Estimates, from a fitted model

For each compound: ML-estimated refractive index; ML-estimated formation enthalpy [eV/atom]; ML-estimated static permittivity; ML-estimated electronic permittivity; ML-estimated bulk modulus [GPa]
Rb₂Ca₂Se₃O₁₂ 1.58 -1.79 7.1 2.60 33
Mn₃Al₂Ge₃O₁₂ 1.88 -2.44 12.9 3.52 170
Ba0.3007Ca0.38Zn0.0093Sr0.31F2 1.45 -4.19 8.5 2.12 64